Rough figures, taken from calculations and perturbed at random

Q: What does approximate HSE06 give for a pair made of substitutional yttrium on the hafnium site and substitutional yttrium on the hafnium site in m-HfO2 (remark: the host may rearrange around Y_Hf–Y_Hf(+1))?
A: The transition level below conduction band (+1/0) is 5.36 eV.